formula; method; remark; static relative permittivity
40.3B₂O₃·38.7SiO₂·16.1Ta₂O₅·4.8Al₂O₃ glass; ML-r2SCAN meta-GGA; a learned potential made the glass; 5.76
amorphous Al66Ta13Hf13Zr8 oxide; ML-r2SCAN meta-GGA; a learned potential made the glass; 12.5
Hf₀.₅₃Si₀.₄₇O₀.₉₇₉N₀.₆₈ glass; ML-r2SCAN meta-GGA; a learned potential made the glass; 14.1
37In₂O₃·50.7SnO₂·6.8SrO·5.5WO₃ glass; ML-r2SCAN meta-GGA; a learned potential made the glass; 15.7
Sc₂₉N₃₂H₃₉ glass (mass density 2.261 g cm⁻³); ML-r2SCAN meta-GGA; a learned potential made the glass; 14.1
amorphous Zr67Hf33 oxynitride with 42% N; ML-r2SCAN meta-GGA; a learned potential made the glass; 27.6
66.7SrO·17B₂O₃·16.4ZrO₂ glass; ML-r2SCAN meta-GGA; a learned potential made the glass; 12.0
Ti₂₄As₃₈Sb₉Se₂₉ glass; ML-r2SCAN meta-GGA; a learned potential made the glass; 22.2
Si₇₁C₁₅N₈H₆ glass (mass density 2.260 g cm⁻³); ML-r2SCAN meta-GGA; a learned potential made the glass; 15.4
Al₀.₆₃B₀.₃₇O₀.₆₁₄N₀.₅₉ glass; ML-r2SCAN meta-GGA; a learned potential made the glass; 8.0
amorphous Si66B23Li11 oxide; ML-r2SCAN meta-GGA; a learned potential made the glass; 4.19
90.7HfO₂·9.3Nb₂O₅ glass; ML-r2SCAN meta-GGA; a learned potential made the glass; 20.1
64.3B₂O₃·14.3Nb₂O₅·21.4HfO₂ glass; ML-r2SCAN meta-GGA; a learned potential made the glass; 7.03
Ge₁₃Sb₁₃Se₇₄ glass; ML-r2SCAN meta-GGA; a learned potential made the glass; 12.3
amorphous Al54Sr30Hf16 oxide; ML-r2SCAN meta-GGA; a learned potential made the glass; 11.1
54.3WO₃·21.3TeO₂·18.1SiO₂·6.4La₂O₃ glass; ML-r2SCAN meta-GGA; a learned potential made the glass; 11.5
52Nb₂O₅·48Ta₂O₅ glass; ML-r2SCAN meta-GGA; a learned potential made the glass; 21.6
Ti₀.₅₅P₀.₄₅O₁.₇₅₉N₀.₃₁ glass; ML-r2SCAN meta-GGA; a learned potential made the glass; 14.3
Zn₀.₅₉Si₀.₂₃Zr₀.₁₈O₀.₆₀₅N₀.₅₃₇ glass; ML-r2SCAN meta-GGA; a learned potential made the glass; 15.0
Al₀.₅₆Zr₀.₃₅Si₀.₀₉O₀.₈₆N₀.₅₇₃ glass; ML-r2SCAN meta-GGA; a learned potential made the glass; 15.3
amorphous Si80Al12Y8 oxynitride with 29% N; ML-r2SCAN meta-GGA; a learned potential made the glass; 6.67
Si₃₈N₄₆O₁₆ glass (mass density 2.877 g cm⁻³); ML-r2SCAN meta-GGA; a learned potential made the glass; 5.99
95ZrO₂·5GeO₂ glass; ML-r2SCAN meta-GGA; a learned potential made the glass; 23.3
71SiO₂·16SrO·13MgO glass; ML-r2SCAN meta-GGA; a learned potential made the glass; 6.18